Surrogate-model predictions

With ML-predicted r²SCAN+rVV10, we obtain for Pm-3m LuMg(110) on Pm-3m TbHg(110) a work of separation per unit area of 2.42 J m-2.

With ML-predicted r²SCAN+rVV10, we obtain for LuNiSb(110) on top of RbLaS2(10-14) a work of separation per unit area of 0.86 J m-2.

Calculations on KSmS2(0001) on top of CaSO4(001) with ML-predicted r²SCAN+rVV10 yield a work of separation per unit area of 0.23 J m-2.

Calculations on I-43m Pd16S7(110) on Pnma Ni2Si(100) with ML-predicted r²SCAN+rVV10 yield a work of separation per unit area of 3.48 J m-2.

Calculations on the Be(0001)/K-terminated cubic perovskite-type KMgF3(001) interface with ML-predicted r²SCAN+rVV10 (remark: this method failed a lab check: a work of adhesion's change between two substrates) yield an interface separation energy of 0.27 J m-2.

Calculations on ZrRh3(100) on top of AlGaAs2(001) [zincblende (100)] with ML-predicted r²SCAN+rVV10 (remark: this method failed a lab check: work of separation) yield a work of separation per unit area of 3.25 J m-2.

With ML-predicted r²SCAN+rVV10, we obtain for Th(100) on top of Cr5B3(101) a work of separation per unit area of 4.05 J m-2.

Calculations on Nb2Se3(10-1) on top of SiB3(010) with ML-predicted r²SCAN+rVV10 (remark: this method failed a lab check: work of separation) yield a work of separation per unit area of 0.94 J m-2.

Calculations on BaSnO3(100) on top of PbTe(100) with ML-predicted r²SCAN+rVV10 yield a work of separation per unit area of 0.76 J m-2.

With ML-predicted r²SCAN+rVV10, we obtain for Pm-3m NdHg(110) on I-43d Th3Sb4(110) (remark: this method failed a lab check: work of separation) a work of separation per unit area of 1.57 J m-2.

Calculations on LaYO3(100) on top of Rb2HgO2(001) with ML-predicted r²SCAN+rVV10 yield a work of separation per unit area of 0.33 J m-2.

Calculations on the Sr(111)/aluminium diboride-type YB2(10−11) interface with ML-predicted r²SCAN+rVV10 (remark: this method has passed no lab check, and failed one on pairs that react) yield an interface separation energy of 1.37 J m-2.

Calculations on AlAs(100) on top of BaSnO3(100) with ML-predicted r²SCAN+rVV10 yield a work of separation per unit area of 2.19 J m-2.

With ML-predicted r²SCAN+rVV10, we obtain for Ti2AlN(0001) on top of Ca3VN3(010) (remark: this method failed a lab check: work of separation) a work of separation per unit area of 2.08 J m-2.

Calculations on I4/mmm SrGa4(103) on Fd-3m MgCu2(111) with ML-predicted r²SCAN+rVV10 yield a work of separation per unit area of 2.17 J m-2.

With ML-predicted r²SCAN+rVV10, we obtain for I4/mcm Fe2B(001) on Pm-3m LaPb3(111) a work of separation per unit area of 2.4 J m-2.